Machine-learning estimates for possibly hypothetical materials

ML-r2SCAN+rVV10 run on Al4 As2 Se3 (Pnma, No. 62) finished: predicted VBM–CBM gap = 1.94 eV